# Output of a DFT surrogate (not first-principles results)

ML-r2SCAN meta-GGA run on CrPt (P4/mmm), (102) surface finished: surface energy σ = 2.29 J/m²
ML-r2SCAN meta-GGA run on (2 1 0)-oriented Fe4NiSe8 surface (F-43m, no. 216) finished: surface energy σ = 0.35 J/m²